Estimated by a model fitted to DFT

1. tetragonal CuInSe$_{2}$(101)/orthorhombic BaAu$_{2}$P$_{4}$(001): ML-predicted r²SCAN+rVV10 work of separation 0.7 J m⁻²
2. α-Mg$_{3}$Sb$_{2}$(0001)/orthorhombic Sb$_{2}$S$_{3}$(100): ML-predicted r²SCAN+rVV10 work of separation 0.6 J m⁻²
3. I4/mmm NbGa3(101) on Pm-3m Sc3InN(110): ML-predicted r²SCAN+rVV10 work of separation 2.7 J m⁻²
4. cubic Cu$_{3}$Au(111)/hexagonal Ta$_{3}$AlC$_{2}$(0001): ML-predicted r²SCAN+rVV10 work of separation 4 J m⁻²
5. Fm-3m DyH2(110) on R-3c Ga2O3(01-12): ML-predicted r²SCAN+rVV10 (remark: this method failed a lab check: work of separation) work of separation 2.1 J m⁻²
6. TiSi$_{2}$(010) (Cmcm)/cubic CsF(110): ML-predicted r²SCAN+rVV10 (remark: this method failed a lab check: work of separation) work of separation 0.7 J m⁻²
7. Pb(001) on InTaO4(010) (wolframite structure): ML-predicted r²SCAN+rVV10 (remark: this method failed a lab check: a work of adhesion's change between two substrates) work of separation 0.6 J m⁻²
8. hexagonal C(0001)/413 MAX phase AlTi$_{4}$N$_{3}$(0001): ML-predicted r²SCAN+rVV10 work of separation 2.1 J m⁻²
9. cubic Laves phase ScNi$_{2}$(110)/cubic Mo$_{3}$Ga(110): ML-predicted r²SCAN+rVV10 work of separation 5.8 J m⁻²
10. 413 MAX phase AlTi$_{4}$N$_{3}$(0001)/rhombohedral Ti$_{5}$Al$_{2}$C$_{3}$(0001): ML-predicted r²SCAN+rVV10 work of separation 4.8 J m⁻²
11. cubic CoAl(100)/L21 Co$_{2}$MnGe(100): ML-predicted r²SCAN+rVV10 work of separation 6.3 J m⁻²
12. P63/mmc VP(10-10) on Fm-3m Pd(100): ML-predicted r²SCAN+rVV10 work of separation 3.7 J m⁻²
13. TiAl-ended Ti$_{3}$AlC(111) (antiperovskite structure) with an Al(001) overlayer: ML-predicted r²SCAN+rVV10 (remark: this method has passed no lab check, and failed one on pairs that react) work of separation 3.3 J m⁻²
14. tetragonal VNi$_{3}$(001)/bcc Nb(100): ML-predicted r²SCAN+rVV10 work of separation 4.4 J m⁻²
15. cubic RhSi(111)/WC-type ZrTe(11$\bar{2}$0): ML-predicted r²SCAN+rVV10 work of separation 2.6 J m⁻²
16. orthorhombic Zr$_{3}$AlN(010)/cubic LaMg(110): ML-predicted r²SCAN+rVV10 work of separation 2.4 J m⁻²
17. trigonal Ag$_{2}$F(10$\bar{1}$0)/orthorhombic CoAsS(120): ML-predicted r²SCAN+rVV10 (remark: this method failed a lab check: work of separation) work of separation 1 J m⁻²
18. L12 NbRh$_{3}$(111)/hexagonal ZrB$_{2}$(0001): ML-predicted r²SCAN+rVV10 work of separation 5.9 J m⁻²
19. hexagonal Nb$_{5}$N$_{6}$(0001)/fcc Pt(111): ML-predicted r²SCAN+rVV10 work of separation 3.7 J m⁻²
20. fcc Cu(110)/cubic NiAl(111): ML-predicted r²SCAN+rVV10 work of separation 3.9 J m⁻²
21. cubic FeRh(110)/tetragonal XeF$_{2}$(101): ML-predicted r²SCAN+rVV10 (remark: this method failed a lab check: work of separation) work of separation 3 J m⁻²
22. B2 TiTc(110)/tetragonal CuAlS$_{2}$(110): ML-predicted r²SCAN+rVV10 (remark: this method failed a lab check: work of separation) work of separation 2.3 J m⁻²
23. hexagonal MoTe$_{2}$(0001)/rhombohedral KYS$_{2}$(0001): ML-predicted r²SCAN+rVV10 work of separation 0.2 J m⁻²
24. N-ended TaN(11$\bar{2}$1) (ε-TaN structure) with a La(111) overlayer: ML-predicted r²SCAN+rVV10 (remark: this method has passed no lab check, and failed one on pairs that react) work of separation 3.1 J m⁻²